Na3Y2Mg6Cl15F6 [P21] was studied in ML-r2SCAN meta-GGA, where its phonon free energy F_ph(1000 K) equals -355 meV/atom.
Within ML-r2SCAN+rVV10, beta-Li2BeSiO4 is found to have a cohesion energy of 5.80 eV/atom.
Within ML-r2SCAN+U, CrGe2F9 [C2, No. 5] is found to have a d(log moment)/d(log volume) of -0.01.
Within ML-r2SCAN meta-GGA, S2B3 [P21/c, No. 14] is found to have an average volume per atom of 14.6 Å³ per atom.
Within ML-r2SCAN meta-GGA, Na3PO4 [P63] (at 300 K) is found to have an anharmonic phonon linewidth as a percentage of phonon frequency (weighted by heat capacity) of 4.39.
Within ML-r2SCAN+U+rVV10, Cs2VCl6 [Immm] is found to have an energy separation to the next conduction band of the same spin of 0.04 eV.
Within ML-r2SCAN+rVV10 shifted to the HSE06 gap, Fr2SbS4 [C2/m] is found to have an optical absorption coefficient for vertical transitions at a wavelength of 589 nm of 0.0 per μm.
BaCoTe3 [P21/m] was studied in ML-r2SCAN meta-GGA, where its reflectance at 550 nm equals 37.2 %.
Within ML-r2SCAN shifted to the HSE06 gap, Sr3Al2(TeO3)6 [R-3c, No. 167] is found to have a long-wavelength refractive index of 1.94.
Within ML-r2SCAN shifted to the HSE06 gap, Na6NiF8 [Fm-3m, No. 225] is found to have a threshold energy for direct absorption of 1 per micrometer of 7.48 eV.
cubic Al (111)/tetragonal ZnP2 (001) was studied in ML-r2SCAN+rVV10, where its interface dipole potential step ΔV equals -0.02 eV.
NiGaP2 [P21/c, No. 14] was studied in ML-r2SCAN+rVV10, where its average volume per atom equals 15.6 Å³ per atom.